(130) orthorhombic Ba8Sb7MoAs8 surface in Cmc2_1 by ML-r2SCAN+rVV10 -> surface energy 0.54 J m⁻²
orthorhombic BaCr2O4 (barium chromium oxide) in Pmmn by ML-r2SCAN+U -> conduction-band effective mass 1.58 m₀